Surrogate-model predictions:

Compound; Space group; Case; Theory; Result
Na₆Zn₄Ge₄S₁₅; Cm, monoclinic; temperature: 300; ML-r²SCAN+rVV10; average lattice thermal conductivity κ_L at room temperature without isotope scattering (Boltzmann transport equation, r2SCAN) 0.73 W/(m K)
Cd₂LaRuO₆; C2/m, monoclinic; at T = 300 K; ML-r²SCAN; lattice thermal conductivity κ_pure of isotopically pure material 2.49 W/(m K)